{"compound": "CuCd2GaTe4", "space_group": "I-4", "method": "ML-r²SCAN and PBEsol+U", "static relative permittivity": 13.4}
{"compound": "Ba2MgO3", "space_group": "P-3m1", "system": "nitrogen incorporated on the oxygen sublattice, growth conditions most conducive to defect formation", "method": "ML-r²SCAN with HSE06 band edges", "remark": "further charges may be stable", "energy of defect formation with the Fermi level at the gap centre [eV]": 1.36}
{"compound": "BaSn2Te5", "space_group": "Pccn", "method": "ML-HSE06", "predicted Eg [eV]": 0.75}
{"compound": "CaZnAlB2", "space_group": "I4/mmm", "method": "ML-HSE06", "predicted Eg [eV]": 0.00}
{"compound": "Hf5Si3 on a GaP(110) substrate", "method": "ML-r²SCAN", "interfacial energy per unit area (γ_int) [J m-2]": 0.41}
{"compound": "Li2GaAlS4", "space_group": "I-4", "system": "antisite sulfur on the aluminum sublattice", "method": "ML-HSE06", "remark": "further charges may be stable", "(0/+1) CTL above the VBM [eV]": 1.44}
{"compound": "Ni3Si(100)/SrTa2O6(100) Schottky contact", "method": "ML-r²SCAN+rVV10 with HSE06 band edges", "remark": "this method failed a lab check", "electron barrier height [eV]": 0.55}
{"compound": "SnZn4", "space_group": "Fmmm", "method": "ML-r²SCAN", "ωp [eV]": 8.49}
{"compound": "ZnSnO3", "space_group": "R-3", "system": "chlorine incorporated on the oxygen sublattice", "method": "ML-r²SCAN with HSE06 band edges", "remark": "further charges may be stable", "(0/+1) CTL above the VBM [eV]": 3.34}
{"compound": "Ni(001)–W2B(101) interface", "method": "ML-r²SCAN+rVV10", "remark": "this method failed a lab check", "ideal work of separation [J m-2]": 5.21}
{"compound": "WRh3 on GaAs(001)", "method": "ML-r²SCAN with HSE06 band edges", "remark": "this method failed a lab check", "electron barrier height [eV]": 0.68}
{"compound": "YAl0.25In0.75O3/K0.5Na0.5Ta0.25Nb0.75O3 on PrScO3(001)", "method": "an ML model of a dielectric-dependent hybrid + spin-orbit coupling", "remark": "this method failed a lab check", "electron barrier from YAl0.25In0.75O3 into K0.5Na0.5Ta0.25Nb0.75O3 [eV]": -2.03}